Output of a DFT surrogate.

Crystal  Symmetry  Case  Theory  Result
Cu2SiS3  Cc  -  ML-r²SCAN+rVV10  CBM effective mass 0.4 m0
Cmce LaOS(110) on Pnna BiTaO4(010)  -  -  ML-r²SCAN+rVV10 with HSE06 band edges  valence band step from BiTaO4 to LaOS 2.2 eV
YMg12GaCu3Se2  P1  -  ML-r2SCAN  plasma energy 3.4 eV
HfCo  Pnma  (310)-oriented surface  ML-r2SCAN  E_vac − EF 4.0 eV